Estimated by a model fitted to DFT

{"formula": "Fd-3m HfMo2(100) on P21212 Pd7Se4(010)", "xc": "surrogate r2SCAN+rVV10", "work of separation [J/m^2]": 4.44}
{"formula": "cubic AlAs(110) covered by monoclinic ZnSiO₃(110)", "xc": "surrogate r2SCAN+rVV10", "work of separation [J/m^2]": 1.12}
{"formula": "fcc Ag(100) covered by D03 LaMg₃(100)", "xc": "surrogate r2SCAN+rVV10", "work of separation [J/m^2]": 1.96}
{"formula": "tetragonal TlSe(211) covered by tetragonal LaOBr(001)", "xc": "surrogate r2SCAN+rVV10", "work of separation [J/m^2]": 0.21}
{"formula": "trigonal PtS₂(0001) covered by rutile IrO₂(110)", "xc": "surrogate r2SCAN+rVV10", "remark": "this method failed a lab check: work of separation", "work of separation [J/m^2]": 0.7}
{"formula": "C15 ScNi₂(110) covered by fcc Pt(110)", "xc": "surrogate r2SCAN+rVV10", "work of separation [J/m^2]": 5.55}
{"formula": "orthorhombic BaZnF₄(010) covered by ferroelectric orthorhombic HfO₂(110)", "xc": "surrogate r2SCAN+rVV10", "work of separation [J/m^2]": 1.2}
{"formula": "P42/mnm IrO2(100) on F-43m InAs(110)", "xc": "surrogate r2SCAN+rVV10", "remark": "this method failed a lab check: work of separation", "work of separation [J/m^2]": 1.92}